MoTi (Cmmm) by ML-r²SCAN (remark: without LO-TO splitting) -> highest phonon wavenumber at q = 0 (without LO–TO splitting) 274 1/cm
GeTaP$_{3}$O$_{12}$ (P2$_{1}$) by ML-r²SCAN (remark: without LO-TO splitting) -> highest phonon wavenumber at q = 0 (without LO–TO splitting) 1295 1/cm
HgAcCsTe$_{3}$ (Cmcm) by ML-r2SCAN+rVV10 (remark: without LO-TO splitting) -> highest phonon wavenumber at q = 0 (without LO–TO splitting) 142 1/cm
Bi$_{4}$CaSr$_{3}$As$_{4}$Se$_{4}$ (P$\bar{1}$) by ML-r2SCAN+rVV10 (remark: without LO-TO splitting) -> highest phonon wavenumber at q = 0 (without LO–TO splitting) 215 1/cm
AlMn$_{2}$C (R3m) by ML-r²SCAN (remark: without LO-TO splitting) -> highest phonon wavenumber at q = 0 (without LO–TO splitting) 641 1/cm
WYBa$_{2}$O$_{6}$ (C2/m) by ML-r2SCAN+U (remark: without LO-TO splitting) -> highest phonon wavenumber at q = 0 (without LO–TO splitting) 817 1/cm
GaAlLi$_{2}$H$_{8}$ (Pnma) by ML-r²SCAN (remark: without LO-TO splitting) -> highest phonon wavenumber at q = 0 (without LO–TO splitting) 1985 1/cm
Mn5Ge3O12 (I41/a) by ML-r2SCAN+U (remark: without LO-TO splitting) -> highest phonon wavenumber at q = 0 (without LO–TO splitting) 808 1/cm